Values estimated by a neural network for materials that may not exist (not first-principles results).

ML-r²SCAN predicts that In4Nb4O24RbSr7 (110) (P-43m) has a γ_surf of 1.26 J m⁻².
ML-r²SCAN gives a (110)-oriented surface of CeAgCd2 intermetallic (Fm-3m) a γ_surf of 0.94 J m⁻².